Surrogate-model predictions

ML-predicted HSE06 predicts that Ti on Hf's site next to W on Hf's site in monoclinic HfO2 has a fixed-charge binding energy (q = 0) of 0.12 eV.
ML-estimated HSE06 predicts that the Cl-on-C substitution with O occupying one C site as its nearest neighbour in 4H-SiC has an energy released by the reaction Cl_C(+1) + O_C(+1) → Cl_C–O_C(+2) of 1.03 eV.
surrogate HSE06 predicts that Zr substituting for Al beside a Te atom occupying an O site in sapphire (Al2O3) has a charge-conserving binding energy for Te_O(0) + Zr_Al(-1) + e⁻ → Te_O–Zr_Al(-2) of 1.02 eV.
surrogate HSE06 predicts that interstitial Ni next to an extra, interstitial Ni atom in rutile GeO2 has a complex binding energy, Ni_i(+1) + Ni_i(+2) → Ni_i–Ni_i(+3) of -0.68 eV.
ML-HSE06 gives a nearest-neighbor pair of an extra, interstitial Cr atom and substitutional Pd on the Si sublattice in silicon a binding energy when E_F lies at mid-gap of 1.07 eV.
ML-estimated HSE06 gives the Zn_Ga substitutional defect adjacent to substitutional La on the In site in In0.5Ga0.5As, with In and Ga in alternate (001) planes (the real alloy is mostly random) a binding energy of the 0 complex of 0.06 eV.
ML-HSE06 predicts that interstitial Be next to interstitial Cl in wurtzite GaN (space group P63mc) has an energy lowering upon pairing, Be_i(+2) + Cl_i(-1) → Be_i–Cl_i(+1) of 1.6 eV.
ML-HSE06 gives the Hf_Zn-Li_i complex in InGaZnO4 (space group P2/m) (an ordered alloy) a neutral-state association energy of -0.58 eV.